Surrogate-model predictions (not simulated directly).

Calculations on C16H16ClNO5 (P21) with ML-r²SCAN+rVV10 yield a hole mass of 12.3 m_e.

With ML-r²SCAN, we obtain for HoNbO3 (Ima2, #46) a hole mass of 0.83 m_e.